Output of a DFT surrogate for materials that may not exist (not first-principles results):

- (1 1 0)-oriented Gd2NbO2(SeO3)2Cl surface (No. 4), from the bulk band edges: ML-r2SCAN meta-GGA ionization energy 7.0 eV
- CaThN2 (P63/mmc): ML-DFT (PBEsol) shear modulus 54 GPa
- CdCu4Ge2P10 (No. 41): ML-r2SCAN meta-GGA electron effective mass 0.4 electron masses
- Sr3Ga2N4 (No. 52): ML-HSE06 hybrid DFT estimated band gap 2.7 eV
- (0 0 1)-oriented AsTeO4Br surface (No. 85): an ML model of the study of adsorption in HSE06 (starting from r²SCAN's structures) adsorption energy of CO by HSE06 -0.2 eV
- (0 1 0)-oriented SrNb2MoO6 surface (No. 63): ML-r2SCAN meta-GGA ionization energy 1.8 eV
- Ta (110)/monolayer PdSe2: ML-r²SCAN+rVV10 unrelaxed work of separation 5.6 J/m²
- LiTlIn4Ag2S8 (No. 82): ML-GW (G₀W₀@r²SCAN) estimated band gap 2.2 eV
- amorphous Ge28Sb25S47: ML-r²SCAN+rVV10 (remark: a learned potential made the glass) formation energy -0.1 eV/atom
- (1 1 0)-oriented Li4PbGeO6 surface (No. 5): ML-r2SCAN meta-GGA surface energy 0.8 J/m²
- Si0.5Ge0.5/Si0.90625Ge0.0625Sn0.03125 heterojunction grown on Si0.71875Ge0.28125(001): ML-HSE06 + spin-orbit coupling (remark: this method failed a lab check) hole barrier from the first layer into the second 0.3 eV
- Zn2Te3O8 (C2/c), N on O's site: ML-r²SCAN with HSE06 band edges (remark: further charges may be stable) transition level above valence band (0/-1) 1.4 eV
- In0.0625Al0.5Ga0.4375As/Al0.5625Ga0.4375Sb heterojunction grown on InP(001): ML-HSE06 + spin-orbit coupling (remark: this method failed a lab check) hole barrier from the first layer into the second -0.8 eV
- Bi2Te3 (No. 163): ML-r2SCAN meta-GGA electronic permittivity 23
- Ca2Mg9Ni2Ge9Os3 (No. 63): ML-DFT (PBEsol) phonon-limited resistivity at 300 K 61 μΩ cm
- double-layer V2PdSe6: ML-r²SCAN+rVV10 (remark: this method failed a lab check) work of separation 0.38 J/m²
- MgGa2 contact on AlGaN2 (0001): ML-r²SCAN with HSE06 band edges (remark: this method failed a lab check) electron barrier 1.9 eV
- (3 1 1)-oriented SnPbO4 surface (No. 65): an ML model of the study of adsorption in HSE06+D4 (starting from r²SCAN's structures) adsorption energy of CH3 by HSE06+D4 -0.4 eV
- MoHg7P12N (No. 173): ML-r²SCAN+rVV10 formation energy 0.1 eV per atom
- K2Na4LiNiF7 (No. 146): ML-HSE06 hybrid DFT estimated band gap 4.1 eV
- amorphous Zr42Ga17Te34S7: ML-r²SCAN+rVV10 (remark: a learned potential made the glass) density 6.0 g/cm³
- CsAg2VSe3S (No. 40): ML-DD-RSH-CAM with spin-orbit coupling estimated band gap 2.3 eV
- Ca2PdPt3Sn4 (No. 115): ML-r2SCAN meta-GGA plasma frequency 4.8 eV
- LaBe5 (No. 191): ML-r2SCAN meta-GGA shear modulus 59 GPa
- (1 1 1)-oriented RbPrTe4 surface (No. 125), from the bulk band edges: ML-r²SCAN+rVV10 (remark: 4f levels left out) ionization energy 3.9 eV
- amorphous Ni55Cu29La16: ML-r2SCAN meta-GGA (remark: a learned potential made the glass) formation energy -0.1 eV/atom
- Cd4Zr3TiO12 (P21): ML-HSE06 hybrid DFT estimated band gap 4.3 eV
- Na2LiBi (P63/mmc): ML-r²SCAN+rVV10 mean lattice thermal conductivity with one isotope of each element at 300 K by the Boltzmann equation in r2SCAN 1.7 W/(m K)
- Ra3Ge2O7 (No. 14): ML-r²SCANh electronic permittivity 3.1
- amorphous Ge14As21Se65: ML-r²SCAN with HSE06's shift (remark: a learned potential made the glass; this method failed a lab check) estimated Tauc gap 1.7 eV
- GaSb/Zn0.1875Mg0.8125S0.5625Se0.4375 heterojunction grown on Zn0.3125Mg0.6875Se(001): ML-HSE06 + spin-orbit coupling (remark: this method failed a lab check) electron barrier from the first layer into the second 0.1 eV
- CaIn2O4 (No. 62), pair of In_Ca and Ca_In antisite defects, charge: 0: ML-r2SCAN meta-GGA energy to exchange two nearby atoms 1.8 eV